ML estimates for possibly hypothetical materials:

KTa0.25Sb0.75O3/LaScO3 on KTa0.75Sb0.25O3(001) / an ML model of a dielectric-dependent hybrid with spin–orbit coupling (remark: this method failed a lab check) / electron barrier from the first layer into the second: 3.8 eV
β-Al1.25Ga0.75O3/β-Al0.25In0.25Ga1.5O3 on β-In0.25Ga1.75O3(−201) / an ML model of a dielectric-dependent hybrid with spin–orbit coupling (remark: this method failed a lab check) / electron barrier from the first layer into the second: -0.9 eV
β-Al0.75In0.25GaO3/β-(Al0.25Ga0.75)2O3 heterojunction, strained to β-Al1.5Ga0.5O3 (−201) / an ML model of a dielectric-dependent hybrid with spin–orbit coupling (remark: this method failed a lab check) / electron barrier from the first layer into the second: -0.1 eV
BaTiO3/PbSn0.25Ti0.75O3 on LaScO3(001) / an ML model of a dielectric-dependent hybrid with spin–orbit coupling (remark: this method failed a lab check) / electron barrier from the first layer into the second: 0.0 eV
AgNb0.5Sb0.5O3/NaSbO3 heterojunction, strained to KTaO3 (001) / an ML model of a dielectric-dependent hybrid with spin–orbit coupling (remark: this method failed a lab check) / electron barrier from the first layer into the second: -1.3 eV
Ba0.5Pb0.5ZrO3/LaScO3 heterojunction, strained to KTaO3 (001) / an ML model of a dielectric-dependent hybrid with spin–orbit coupling (remark: this method failed a lab check) / electron barrier from the first layer into the second: 1.7 eV
BaTiO3/PbHf0.25Ge0.75O3 heterojunction, strained to LaScO3 (001) / an ML model of a dielectric-dependent hybrid with spin–orbit coupling (remark: this method failed a lab check) / electron barrier from the first layer into the second: 0.3 eV
Ba0.5Pb0.5Hf0.75Sn0.25O3/Sr0.5Ca0.5Sn0.25Ti0.75O3 heterojunction, strained to NdScO3 (001) / an ML model of a dielectric-dependent hybrid with spin–orbit coupling (remark: this method failed a lab check) / electron barrier from the first layer into the second: -0.9 eV
BaSn0.25Ti0.75O3/SrZr0.5Sn0.5O3 heterojunction, strained to LSAT (001) / an ML model of a dielectric-dependent hybrid with spin–orbit coupling (remark: this method failed a lab check) / electron barrier from the first layer into the second: 2.8 eV
β-AlIn0.25Ga0.75O3/β-Al0.75In0.5Ga0.75O3 on β-Ga2O3(−201) / an ML model of a dielectric-dependent hybrid with spin–orbit coupling (remark: this method failed a lab check) / electron barrier from the first layer into the second: -0.4 eV
NaSbO3/SrHf0.5Sn0.5O3 heterojunction, strained to LaGaO3 (001) / an ML model of a dielectric-dependent hybrid with spin–orbit coupling (remark: this method failed a lab check) / electron barrier from the first layer into the second: 3.8 eV
KTaO3/Ba0.5Sr0.5Hf0.25Ti0.75O3 heterojunction, strained to SrTiO3 (001) / an ML model of a dielectric-dependent hybrid with spin–orbit coupling (remark: this method failed a lab check) / electron barrier from the first layer into the second: 0.0 eV
β-Al1.25In0.5Ga0.25O3/β-Ga2O3 heterojunction, strained to β-Al0.25Ga1.75O3 (010) / an ML model of a dielectric-dependent hybrid with spin–orbit coupling (remark: this method failed a lab check) / electron barrier from the first layer into the second: -0.4 eV
β-(Al0.625Ga0.375)2O3/β-Al0.75In0.5Ga0.75O3 heterojunction, strained to β-AlGaO3 (010) / an ML model of a dielectric-dependent hybrid with spin–orbit coupling (remark: this method failed a lab check) / electron barrier from the first layer into the second: -1.5 eV
SrZr0.75Ti0.25O3/KTaO3 heterojunction, strained to GdScO3 (001) / an ML model of a dielectric-dependent hybrid with spin–orbit coupling (remark: this method failed a lab check) / electron barrier from the first layer into the second: -0.9 eV
β-(Al0.375Ga0.625)2O3/β-AlIn0.5Ga0.5O3 heterojunction, strained to β-In0.25Ga1.75O3 (−201) / an ML model of a dielectric-dependent hybrid with spin–orbit coupling (remark: this method failed a lab check) / electron barrier from the first layer into the second: -0.1 eV
SrSnO3/Ba0.5Ca0.5Zr0.25Hf0.75O3 heterojunction, strained to Ba0.5Pb0.5HfO3 (001) / an ML model of a dielectric-dependent hybrid with spin–orbit coupling (remark: this method failed a lab check) / electron barrier from the first layer into the second: 2.0 eV
β-Al1.25Ga0.75O3/β-Al0.25In0.25Ga1.5O3 on β-Al0.5Ga1.5O3(010) / an ML model of a dielectric-dependent hybrid with spin–orbit coupling (remark: this method failed a lab check) / electron barrier from the first layer into the second: -1.4 eV
KTa0.25Sb0.75O3/Ba0.5Ca0.5Hf0.25Sn0.75O3 heterojunction, strained to LaAl0.25In0.75O3 (001) / an ML model of a dielectric-dependent hybrid with spin–orbit coupling (remark: this method failed a lab check) / electron barrier from the first layer into the second: 2.3 eV
NaTaO3/Sr0.5Pb0.5Hf0.5Ti0.5O3 heterojunction, strained to BaTiO3 (001) / an ML model of a dielectric-dependent hybrid with spin–orbit coupling (remark: this method failed a lab check) / electron barrier from the first layer into the second: 0.4 eV
β-Al0.75In0.5Ga0.75O3/β-Ga2O3 heterojunction, strained to β-Al1.25In0.25Ga0.5O3 (001) / an ML model of a dielectric-dependent hybrid with spin–orbit coupling (remark: this method failed a lab check) / electron barrier from the first layer into the second: 0.0 eV
β-(Al0.75Ga0.25)2O3/β-AlIn0.5Ga0.5O3 heterojunction, strained to β-In0.25Ga1.75O3 (010) / an ML model of a dielectric-dependent hybrid with spin–orbit coupling (remark: this method failed a lab check) / electron barrier from the first layer into the second: -1.3 eV
NaTaO3/NaSbO3 heterojunction, strained to Ba0.5Ca0.5Hf0.75Ge0.25O3 (001) / an ML model of a dielectric-dependent hybrid with spin–orbit coupling (remark: this method failed a lab check) / electron barrier from the first layer into the second: -1.7 eV
β-AlIn0.25Ga0.75O3/β-Al0.25In0.25Ga1.5O3 heterojunction, strained to β-In0.25Ga1.75O3 (001) / an ML model of a dielectric-dependent hybrid with spin–orbit coupling (remark: this method failed a lab check) / electron barrier from the first layer into the second: -0.5 eV